Estimates from a network trained on simulations for known or invented materials

amorphous C85H15 at 2.505 g/cm³
functional: ML-r²SCAN+rVV10
remark: a learned potential made the glass
Young's modulus of elasticity: 381 GPa